# Machine-learning estimates for known or invented materials (not first-principles results)

HfB2 on InAlP2(110) was studied in ML-r2SCAN meta-GGA, where its areal energy density of the interface equals 1.71 J/m².
a V3Pd/BeTe(110) Schottky contact was studied in ML-r2SCAN meta-GGA, where its areal energy density of the interface equals 1.02 J/m².
Within ML-r2SCAN meta-GGA, a ZrB2/Si(100) Schottky contact is found to have an areal energy density of the interface of 2.03 J/m².
a W5Si3/β-Ga2O3(100) Schottky contact was studied in ML-r2SCAN meta-GGA, where its areal energy density of the interface equals 1.36 J/m².
Within ML-r2SCAN meta-GGA, a LaPt2/BAs(001) Schottky contact is found to have an areal energy density of the interface of 0.20 J/m².
a VPt3/AlN(000-1) Schottky contact was studied in ML-r2SCAN meta-GGA, where its areal energy density of the interface equals 1.84 J/m².
Hf5Si3 on H-terminated diamond(111) was studied in ML-r2SCAN meta-GGA, where its areal energy density of the interface equals 0.94 J/m².
Within ML-r2SCAN meta-GGA, an ErAs/Ge(100) Schottky contact is found to have an areal energy density of the interface of 0.88 J/m².